{"compound": "CaZrZn2P2", "space_group": "Pmc21", "method": "ML-DFT-r2SCAN", "plasma frequency ωp [eV]": 2.00}
{"compound": "Pd2SbTe2", "space_group": "No. 12", "method": "ML-DFT-r2SCAN", "plasma frequency ωp [eV]": 4.04}